According to ML-r2SCAN+rVV10, a stack of two VOBr2 monolayers (remark: this method failed a lab check) has a W_sep of 0.235 J/m^2. At the ML-r2SCAN+rVV10 level, In32BP31 in #215 shows a predicted band gap of 0.00 eV. According to ML-r²SCAN, amorphous Hf53Ti25Te22 oxide (remark: a learned potential made the glass) has a static relative permittivity of 19.8. According to ML-rev-vdW-DF2, Dy2PoSe2 in R-3m (remark: 4f levels left out) has a predicted band gap of 1.14 eV. At the ML-r2SCAN+rVV10 with HSE06 band edges level, 1L α-In2Se3 (octahedral In down) in contact with Mo(111) (remark: this method failed a lab check) shows a Schottky barrier to the conduction band of -0.11 eV. According to ML-r2SCAN+rVV10, Pbca ZnAs(010) on P42/mnm ZnF2(101) (remark: this method failed a lab check) has an ideal work of separation of 0.68 J/m^2. According to ML-r²SCAN, Sr3CoN3 in #176 (remark: without LO-TO splitting) has a highest optical phonon frequency at Γ of 631 cm^-1. According to ML-r²SCAN, Ba4MgRh3O12 in Im-3m has a modulus of elasticity in shear of 78 GPa.